- KNaGdNbO5 (space group P4/nmm), (201) surface: ML-r2SCAN surface energy γ 0.73 J/m^2